Read every value below as a machine-learned estimate of what the stated method would give, not as a calculation or measurement. Some random noise has been added.

When the Ru–O complex (Ru$_{Sn}$–O$_{i}$) in rutile stannic oxide is treated with estimated HSE, the binding energy (positive means attraction) for neutral pair from neutral constituents is about 0.14 eV.
The estimated HSE E_bind for neutral defects (positive if bound) for the tellurium–nitrogen complex (Te_O–N_O) in cuprite dicopper oxide is about 0.0 eV.
Estimated binding energy of the complex (energy cost of separating the pair) for neutral defects for a calcium–tantalum defect pair (Ca_Al–Ta_Al) in alpha-alumina (R-3c) (estimated HSE): 6.7 eV.
With the estimated HSE functional, the association energy (neutral pair from neutral constituents, isolated defects minus complex) for a complex of Ag incorporated on the B sublattice and a vacant As site ($\mathrm{Ag_{B}}$–$\mathrm{Va_{As}}$) in cubic boron arsenide works out to about 3.61 eV.
Applied to the aluminum–tungsten complex ($\mathrm{Al_{C}}$–$\mathrm{W_{i}}$) in diamond (carbon), estimated HSE gives the binding energy of the complex (positive = bound) for neutral pair from neutral constituents as 5.8 eV.
For a pair made of the titanium interstitial and the cobalt interstitial in boron nitride (F-43m, cubic), we find the estimated HSE complex binding energy for neutral defects (positive = bound) to be about 3.77 eV.
Estimated HSE predicts the binding energy of the complex for neutral pair from neutral constituents (isolated defects minus complex) for a Hf_i-Co_Zr pair in ordered Hf0.5Zr0.5O2 (Pc, ordered alloy) to be about 8.67 eV.
Note that the estimated HSE defect-pair binding energy (all species neutral, positive for attraction) for one W atom adsorbed on the sheet next to a single In atom replacing Mo in 1L MoS₂ is 2.0 eV.
In this work, the association energy for neutral defects (positive means attraction) for Cl on Se's site next to Ta on W's site in 2H-WSe2 (P63/mmc) at the estimated HSE level is 1.6 eV.
The estimated HSE number for the binding energy (positive if they attract) (between neutral defects) of interstitial Al next to interstitial Hf in BN (F-43m) is 0.8 eV.
Using estimated HSE, we find that the binding energy Eb (> 0 is attractive) for neutral defects for a Se-on-O substitution adjacent to a Hf vacancy defect in monoclinic hafnium oxide (No. 14) is 5.7 eV.
In the case of the sodium-titanium pair (Na(i)–Ti(Zn)) in ZnO, the binding energy Eb for neutral pair from neutral constituents (isolated defects minus complex) from estimated HSE is about 0.4 eV.
Using estimated HSE, we find that the pairing energy (neutral pair from neutral constituents, positive = bound) for Na on Zr's site next to Pt on Zr's site in HfZrO4 (Pc, an ordered alloy) is 0.5 eV.
We report the estimated HSE binding energy (positive if they attract) (between neutral defects) for the Pd-vacancy pair ($\mathrm{Pd_{i}}$–$\mathrm{V_{N}}$) in Si$_2$N$_2$O (Cmc2$_1$) as 5.3 eV.
